MnO(OH)₂ in bilayer form by ML-r2SCAN+rVV10 (remark: this method failed a lab check) -> W_sep 0.82 J/m2
AlSe in bilayer form by ML-r2SCAN+rVV10 (remark: this method failed a lab check) -> W_sep 0.22 J/m2